At the ML-DFT (r2SCAN) level, KPr(SeO4)2 in P-1 (remark: without LO-TO splitting) shows an ω_max(Γ) of 935 cm^-1. According to ML-DFT (PBEsol), Y8C3O in R-3m has an estimated energy gap of 0.00 eV.